Q: What does ML-r²SCAN give for Sr3CaNb4RhW3O24 (P42/mmc, No. 131)?
A: The estimated band gap is 0.00 eV.

Q: What does ML-r2SCAN+U give for Mo2SiO4 (Fddd, No. 70) (remark: without LO-TO splitting)?
A: The maximum zone-center phonon frequency (no LO-TO splitting) is 924 cm-1.

Task: estimate the ML-r²SCAN result for Pt5Al2Ga (I4/mmm, No. 139).
Answer: enthalpy of formation -0.83 eV/atom

Task: estimate the ML-r2SCAN+U result for Sm6Sc3Mn4S2O26 (P1, No. 1).
Answer: hole effective mass 11.3 m₀

Task: estimate the ML-HSE result for the (010) facet of Cs3Mn5GeSe8 (P21/c, No. 14) (from the bulk band edges).
Answer: IP 5.07 eV

Q: What does ML-r²SCAN give for the point defect V_Fe[0] in Fe7Zn6 (R-3m, No. 166) (Fe-rich)?
A: The formation enthalpy is 1.06 eV.

Task: estimate the ML-r²SCAN result for W2AlB2 (P42/nmc, No. 137).
Answer: enthalpy of formation -0.31 eV/atom

Task: estimate the ML-r2SCAN+rVV10 result for the (31-1) facet of SnGe2S6 (C2/c, No. 15) (from the bulk band edges).
Answer: IP 6.40 eV